Properties predicted by machine learning for known or invented materials (not first-principles results).

* tetragonal dicalcium germanate in I4/mmm, no. 139, sodium on the calcium site, in the growth that favours it most: ML-r2SCAN with HSE06 band edges (remark: further charges may be stable) defect formation enthalpy with the Fermi energy at midgap -0.31 eV
* single-layer SnS supported on Ir(111): ML-r2SCAN+rVV10 with HSE06 band edges (remark: this method failed a lab check) Schottky barrier Φn 0.96 eV
* Al2O3 with a largely disordered AlPt overlayer: ML-r²SCAN (remark: a learned potential made the glass) unrelaxed interfacial separation energy per unit area 2.19 J m⁻²
* tetragonal Cr4YLa3O16 in P-4, no. 81: ML-r2SCAN+U+rVV10 heat of formation -2.80 eV atom⁻¹